Predictions of a model fitted to DFT (not simulated directly)

With ML-r2SCAN, we obtain for the (001) face of Na2MgCd2HgTe5 (P-1) a VBM depth below vacuum of 4.93 eV.